Properties predicted by machine learning for known or invented materials (not simulated directly)

AuRu2Mg3Si2 (#12)
functional: ML-r²SCAN
rigidity modulus: 61 GPa

Rh3Tb2Ge (#166)
functional: ML-r²SCAN
rigidity modulus: 56 GPa

InCuSeN (#25)
functional: ML-r²SCAN
rigidity modulus: 24.3 GPa

SnSrGe3 (#166)
functional: ML-r2SCAN+rVV10
rigidity modulus: 33.4 GPa

Co2ZnSe4 (#12)
functional: ML-r2SCAN+rVV10
rigidity modulus: 36.2 GPa

CrGaAg2O4 (#10)
functional: ML-r2SCAN+U
rigidity modulus: 50 GPa

Ca4Ge4PdAu7 (#63)
functional: ML-r2SCAN+rVV10
rigidity modulus: 29.5 GPa

Nb3TiO4 (#12)
functional: ML-r²SCAN
rigidity modulus: 124 GPa

Sc10Hf3Lu3PN14 (#186)
functional: ML-r²SCAN
rigidity modulus: 155 GPa

GaCu5O4 (#5)
functional: ML-r²SCAN
rigidity modulus: 15.9 GPa

Pt3Ru2Pd13Mg2Y4 (#123)
functional: ML-r²SCAN
rigidity modulus: 59 GPa

C16H28N2O4 (#2)
functional: ML-r2SCAN+rVV10
rigidity modulus: 6.2 GPa

Au3Ag9Zr2Sr6Se16 (#155)
functional: ML-r²SCAN
rigidity modulus: 14.9 GPa

WTi2ZrN6 (#8)
functional: ML-r²SCAN
rigidity modulus: 82 GPa

Au2RhSc (#59)
functional: ML-r²SCAN
rigidity modulus: 48.6 GPa

InCoNb (#33)
functional: ML-r²SCAN
rigidity modulus: 63 GPa

Ag18FeGa15Ca3 (#187)
functional: ML-r²SCAN
rigidity modulus: 25.8 GPa

CuPdSr2 (#194)
functional: ML-r2SCAN+rVV10
rigidity modulus: 11.8 GPa

Ta2Sr3K3S8 (#15)
functional: ML-r2SCAN+rVV10
rigidity modulus: 15.3 GPa

MoTcIn14Mn2O28 (#166)
functional: ML-r²SCAN
rigidity modulus: 62 GPa

Mg3TaAg12 (P-6m2)
functional: ML-GGA-PBEsol
rigidity modulus: 31.9 GPa

Sc2AlNi4Au2 (Immm)
functional: ML-r²SCAN
rigidity modulus: 51 GPa

Ni6Ca2C (#225)
functional: ML-r²SCAN
rigidity modulus: 52 GPa

C32H34N2O2S2 (#2)
functional: ML-r²SCAN
rigidity modulus: 4.53 GPa